Machine-learning estimates, not calculations

[ML-estimated r2SCAN+rVV10] P-421c Pd4Se(110) on R-3m Ti5Al2C3(0001): work of separation (WoS) = 5.14 J/m²
[ML-estimated r2SCAN+rVV10] Pm-3m TmIn3(111) on P-6m2 TaN(10-11): work of separation (WoS) = 3.1 J/m²
[ML-estimated r2SCAN+rVV10] Cu (111) (Fm-3m)/CuGaSe2 (110) (I-42d) stack (remark: this method failed a lab check: work of separation): work of separation (WoS) = 1.46 J/m²
[ML-estimated r2SCAN+rVV10] Mo5Si3 (110) (I4/mcm)/TiGa3 (101) (I4/mmm) stack: work of separation (WoS) = 3.4 J/m²
[ML-estimated r2SCAN+rVV10] R-3 La4Ti3O12(10-14) on I-4 Cu2ZnSnS4(100): work of separation (WoS) = 1.18 J/m²
[ML-estimated r2SCAN+rVV10] RhTe (10-10) (P6_3/mmc)/CaI2 (0001) (P-3m1) stack (remark: this method failed a lab check: work of separation): work of separation (WoS) = 0.22 J/m²
[ML-estimated r2SCAN+rVV10] Pnma Co2Si(100) on Pnnm CrB4(100): work of separation (WoS) = 5.37 J/m²
[ML-estimated r2SCAN+rVV10] ScAl3 (110) (Pm-3m)/SiSe2 (010) (Ibam) stack (remark: this method failed a lab check: work of separation): work of separation (WoS) = 0.58 J/m²
[ML-estimated r2SCAN+rVV10] SnO2 (110) (P4_2/mnm)/NaCl (110) (Fm-3m) stack: work of separation (WoS) = 0.77 J/m²
[ML-estimated r2SCAN+rVV10] Pt3Si (11-1) (C2/m)/ZnF2 (101) (P4_2/mnm) stack (remark: this method failed a lab check: work of separation): work of separation (WoS) = 1.04 J/m²
[ML-estimated r2SCAN+rVV10] YScO3 (001) (Pnma)/Cu3VSe4 (110) (P-43m) stack: work of separation (WoS) = 0.96 J/m²
[ML-estimated r2SCAN+rVV10] RhSi (110) (P2_13)/Pt2Si (100) (I4/mmm) stack: work of separation (WoS) = 2.89 J/m²
[ML-estimated r2SCAN+rVV10] BP (110) (F-43m)/OsSb2 (110) (Pnnm) stack: work of separation (WoS) = 1.9 J/m²
[ML-estimated r2SCAN+rVV10] Bi4Se3 (0001) (R-3m)/BaO2 (001) (I4/mmm) stack (remark: this method failed a lab check: work of separation): work of separation (WoS) = 0.39 J/m²
[ML-estimated r2SCAN+rVV10] CaMg2Sb2 (0001) (P-3m1)/SrZn2P2 (0001) (P-3m1) stack: work of separation (WoS) = 0.91 J/m²
[ML-estimated r2SCAN+rVV10] Li2CeP2 (0001) (P-3m1)/RuGa2 (010) (Fddd) stack: work of separation (WoS) = 1.39 J/m²